Rough figures, taken from calculations and perturbed at random

Compound	Symmetry	System	Theory	Binding energy evaluated at the conduction band's bottom [eV]
HfO2	Pca21	Al_Hf-Sr_Hf complex	approximate HSE06	0.39